Output of a DFT surrogate for real and hypothetical materials

- triclinic CsCP$_3$ (P$\bar{1}$): ML-HSE06 hybrid DFT (remark: without LO-TO splitting) highest optical phonon frequency at Γ 1136 cm⁻¹
- Ti(0001) on B-type pentoxide-structured Ta$_2$O$_5$(100): ML-r2SCAN+rVV10 with HSE06 band edges Φ$_{Bn}$ 0.77 eV
- interface of GaAs with InAlAs (In fraction 0.75), strained to InP (001): ML-HSE06 + spin-orbit coupling (remark: this method failed a lab check) conduction band step from GaAs to In$_{0.75}$Al$_{0.25}$As -0.04 eV
- hexagonal Cr$_3$Fe$_3$GeB$_2$ (P$\bar{6}$2m): ML-r2SCAN meta-GGA free-carrier plasma frequency 2.03 eV
- amorphous Nb$_{0.91}$In$_{0.09}$O$_{2.41}$: ML-r2SCAN+rVV10 (remark: a learned potential made the glass) mass density 4.33 g/cc
- amorphous La53B26Ga21 oxynitride with 48% N: ML-r2SCAN with HSE06's shift (remark: a learned potential made the glass; this method failed a lab check) predicted optical band gap (Tauc) 3.29 eV
- KBaBiWO6 (Cm), Ba on W's site: ML-DD-RSH-CAM (remark: further charges may be stable) acceptor ionization energy (0/-) 1.24 eV
- orthorhombic BeGaAsTe(110) (Pna2$_1$): ML-r2SCAN+rVV10 IP 5.35 eV
- Fm-3m Cu(100) on P41212 MgAs4(101): ML-r2SCAN+rVV10 with HSE06 band edges (remark: this method failed a lab check) Φ$_{Bn}$ 0.71 eV
- SnCaN₂ (Pna2₁), Sn_Ca defect: ML-HSE06 hybrid DFT (remark: further charges may be stable) trap level E$_t$ − E$_v$ (+/0) 2.04 eV
- monoclinic V$_2$Fe$_{15}$Ru$_2$Rh$_{49}$ (Pm): ML-r2SCAN meta-GGA shear modulus G 120 GPa
- interface of Ba$_{0.5}$Sr$_{0.5}$HfO$_3$ with KNbO$_3$, strained to CaZrO$_3$ (001): an ML model of a dielectric-dependent hybrid + spin-orbit coupling (remark: this method failed a lab check) conduction band step from Ba$_{0.5}$Sr$_{0.5}$HfO$_3$ to KNbO$_3$ -2.66 eV
- amorphous SiO$_2$/HfO$_2$ with a mixed-oxide dipole layer (50% Ge, 50% Nb, 10.9×10¹⁴ cations/cm²): ML-r2SCAN meta-GGA (remark: a learned potential made the glass; this method failed a lab check; the HfO2 is largely crystalline) Vth change -0.155 V
- amorphous Mg75Si20Ta5 oxide: ML-r2SCAN meta-GGA (remark: a learned potential made the glass) energy of formation per atom -2.89 eV per atom
- monoclinic Zr$_2$TiO$_6$ (C2/c), Zr_Ti–Ti_Zr double antisite, charge: 0: ML-r2SCAN meta-GGA total energy change on exchanging the positions of two nearby atoms 0.46 eV
- cubic Mn (P4$_1$32), dilute Si dopant: ML-r2SCAN meta-GGA solution energy referenced to the solute's elemental chemical potential -0.84 eV